Rough figures, taken from calculations and perturbed at random

* Si, Au-B pair (Au_{Si}–B_{Si}): approximate hybrid DFT (HSE06) E_bind (EF at the VBM, positive means attraction) 0.93 eV
* β-Ga2O3 in C2/m, Mg on Ga's site next to S on O's site: approximate hybrid DFT (HSE06) E_bind (Mg_{Ga}′ + S_{O}^{×} → (Mg_{Ga}–S_{O})′, positive means attraction) -0.28 eV
* 2H-MoS2, N-Re pair (N_{S}–Re_{Mo}): approximate hybrid DFT (HSE06) (remark: the donor level of Re_Mo is probably too deep) E_bind (EF at the VBM, positive means attraction) 0.47 eV
* cubic BN, C-C pair (C_{N}–C_{N}): approximate hybrid DFT (HSE06) E_bind (C_{N}′ + C_{N}^{×} → (C_{N}–C_{N})′, positive means attraction) 0.37 eV
* m-ZrO2, F-F pair (F_{i}–F_{i}): approximate hybrid DFT (HSE06) (remark: the host may rearrange around F_i–F_i(0); the host may rearrange around F_i(0); F_i can rearrange into a lower defect) E_bind (F_{i}^{×} + F_{i}^{×} → (F_{i}–F_{i})^{×}, positive means attraction) 1.45 eV
* C in Fd-3m, B-O pair (B_{C}–O_{C}): approximate hybrid DFT (HSE06) E_bind (B_{C}′ + O_{C}′ → (B_{C}–O_{C})′′, positive means attraction) 0.79 eV
* zinc-blende AlAs in F-43m, C on As's site next to a vacancy of Al: approximate hybrid DFT (HSE06) (remark: C_As–v_Al(0) can rearrange into a lower defect; C_As–v_Al can rearrange into a lower defect; v_Al can rearrange into a lower defect) E_bind (neutral pair from neutral constituents, positive means attraction) 0.59 eV
* AlN, Hf-Ti pair (Hf_{Al}–Ti_{Al}): approximate hybrid DFT (HSE06) E_bind (Hf_{Al}^{×} + Ti_{Al}′ → (Hf_{Al}–Ti_{Al})′, positive means attraction) 0.9 eV
* HfZrO4 in Pc, N-N pair (N_{O}–N_{O}), ordered alloy: approximate hybrid DFT (HSE06) E_bind (N_{O}^{•} + N_{O}^{••} → (N_{O}–N_{O})^{•••}, positive means attraction) 3.1 eV
* HfO2 in Pca21, N-Ti pair (N_{O}–Ti_{Hf}): approximate hybrid DFT (HSE06) (remark: some electrons of N_O–Ti_Hf(-6) may be the host's own; N_O–Ti_Hf(-6) may not be converged) E_bind (N_{O}′ + Ti_{Hf}′′ + 3 e⁻ → (N_{O}–Ti_{Hf})′′′′′′, positive means attraction) 0.28 eV
* bixbyite In2O3, Mo-Si pair (Mo_{In}–Si_{In}): approximate hybrid DFT (HSE06) E_bind (Mo_{In}^{•••} + Si_{In}^{•} → (Mo_{In}–Si_{In})^{••••}, positive means attraction) -0.21 eV
* zinc-blende SiGe, P-Sn pair (P_{Si}–Sn_{Ge}), ordered alloy: approximate hybrid DFT (HSE06) (remark: P_Si–Sn_Ge(+1) can rearrange into a lower defect; P_Si(+1) can rearrange into a lower defect; Sn_Ge(0) can rearrange into a lower defect) E_bind (neutral pair from neutral constituents, positive means attraction) -0.02 eV